Learned estimates of DFT results for known or invented materials (not simulated directly):

When I4/mmm Sr3Ti2O7(001) on Pnna GeAsSe(001) is calculated with ML-r2SCAN+rVV10 (remark: this method failed a lab check), the separation work is 0.36 J m-2. We ran ML-r2SCAN with HSE06 band edges on the Hᵢ defect in monoclinic perovskite BiScO₃ (in the growth regime where the defect forms most readily) (remark: further charges may be stable) and found that its midgap formation energy is 0.37 eV.